Output of a DFT surrogate for possibly hypothetical materials (not simulated directly).

ML-r²SCAN with HSE06 band edges run on triclinic Sr2(Se2O5)(SeO3) [P-1], F-on-O substitution (F_O) (remark: further charges may be stable) finished: (0/+) CTL above the VBM = 2.49 eV